Estimated by a model fitted to DFT

According to ML-r2SCAN+rVV10, the Pd2B(010)/KZnF3(100) interface (remark: this method failed a lab check: work of separation) has an interfacial work of separation of 0.84 J/m².